Estimates, from a fitted model

Columns: ML-estimated room-temperature resistivity [μΩ cm]; ML-estimated enthalpy of formation [eV/atom]
TiRuNiGa, 54, -0.62
GdPtIn₃.₄₁Zn₀.₅₉, 32, -0.62
KSn₂As₂, 190, -0.35
Na₁.₈Ru₀.₀₁Mo₅.₉₉Se₆, 120, -0.68
DyRu₁.₈₄S₀.₁₆SnC, 90, -0.50
monoclinic Mn₃Se₄ (space group C2/m), 574, -0.67
DyFe₃C, 170, -0.24
hexagonal Cr₁.₃₃Fe₀.₆₇As (space group P6̄2m), 310, -0.25
Ca₃W₂, 54, 0.19